Ta<sub>0.89</sub>Ti<sub>0.11</sub>O<sub>2.445</sub> glass by ML-r²SCAN+rVV10 (remark: a learned potential made the glass) -> ΔE<sub>form</sub> -3.06 eV per atom
C<sub>3</sub>H<sub>2</sub>CuN<sub>7</sub> (P2<sub>1</sub>/c), N vacancy migration, ion charge: 1, path: the easiest by ML-HSE06 on a learned potential's paths -> migration barrier E<sub>m</sub> 0.87 eV
ZrSiSe/ML ZrS<sub>2</sub> junction by ML-r²SCAN+rVV10 -> unrelaxed work of adhesion 0.26 J/m^2
W (110)/ML Bi<sub>2</sub>Te<sub>3</sub> junction by ML-r²SCAN+rVV10 with HSE06 band edges (remark: this method failed a lab check) -> n-SBH -0.61 eV